These calculated values have been blurred a little, so none is exact

bulk 2H-WSe2, Re_W-V_Se pair by approximate HSE06 (remark: the donor level of Re_W is probably too deep) → pair binding energy (Re_W(0) + v_Se(0) → Re_W–v_Se(0)) 0.73 eV
argutite (GeO2), single Ga atom replacing Ge next to one Ga atom in place of a host Ge atom by approximate HSE06 → ε(-1/-2) − E_V 0.65 eV
β-Ga2O3 (C2/m), Al atom occupying a Ga site paired with Al replacing a Ga atom by approximate HSE06 → charge-neutral pair binding energy 0.08 eV
LaAlO3 (R-3c), In_i in the +1 charge state, rhombohedral by approximate HSE06 (remark: r2SCAN's barrier changed by -0.31 eV from the smaller supercell to the larger, so it may not be converged in the cell's size) → kinetic barrier to long-range diffusion (within the (0 0 1) plane) 0.67 eV
SiGe, Zr on interstitial sites in charge state +1, ordered zinc-blende, unpaired electrons: 3 by approximate HSE06 (remark: If the spin changes on the way, to 1 unpaired electrons, the barrier in r2SCAN could be as low as 1.99 eV; If the spin changes on the way, to 1 unpaired electrons, the barrier in HSE06 could be as low as 2.05 eV) → energy barrier for diffusion (excluding formation) (in all three dimensions) 2.06 eV
HfZrO4 (Pc), 1NN complex of the Ga-on-Hf substitution with the Si-on-Hf substitution, an ordered alloy by approximate HSE06 (remark: the host may rearrange around Ga_Hf–Si_Hf(+1)) → binding energy (positive if they attract) (Ga_Hf(0) + Si_Hf(+1) → Ga_Hf–Si_Hf(+1)) 0.82 eV
alpha-quartz SiO2 (P3221), C substituting for Si directly beside substitutional Sn on the Si site by approximate HSE06 → stabilization energy of the pair in C_Si(0) + Sn_Si(0) → C_Si–Sn_Si(0) 0.66 eV
BN (P63/mmc), migration of interstitial Si, hexagonal, charge +2 by approximate r2SCAN → kinetic barrier to long-range diffusion (within the (0 0 1) plane) 0.4 eV